Estimates, from a fitted model

# ML-estimated enthalpy of formation [eV/atom]; ML-estimated average volume per atom [Å³]; ML-estimated bulk modulus [GPa]; ML-estimated Debye temperature [K]
CuNa = 0.13 21 24 208
GdPd5 = -0.50 17.1 150 271
EuKO2 = -2.8 16.8 80 337
HoITe = -1.6 37 22 146
H18Ni3O24S3Y2 = -1.5 9.2 50 458
NO4Sm3 = -3.2 14.5 150 382
Cd2Si = 0.02 22 63 273
GeNbZn = -0.35 15.8 140 410
I2O12Tb5 = -2.8 14.4 130 360
Ce7V3 = 0.00 26 34 158
ClOSc = -3.3 17.9 43 358
CoErO5Si = -2.9 11.1 140 506
CH4Al(OSe4)2 = -0.43 20 14 186
CdSnO2 = -1.3 16.3 59 241
O4Ta3 = -2.5 11.8 230 418
CrLa2 = 0.05 29 35 161
AlSn = 0.01 24 56 268
NaCeCl4 = -2.5 26 31 227
Te0.95As0.05 = 0.02 33 23 150
CuSr = -0.06 31 24 173
KReS4 = -0.67 26 16 170
Br2O5Pd3W = -1.1 17.6 41 198
Br6HgRb4 = -1.6 37 13 112
AsF3 = -2.2 16.5 9 186
As3Ni3O16 = -0.9 12.7 48 401
Zn0.2Mg0.8O = -2.9 9.4 160 787
Fe6H4I3O23V3 = -1.5 12.5 62 349
SiH4 = 0.03 13.8 3.5 221
K2Li4O6S = -2.2 12.6 44 443
Br2Eu = -2.4 32 29 162
Mn2Mo = -0.05 13.0 190 441
MoN2Zn = -0.47 10.0 260 567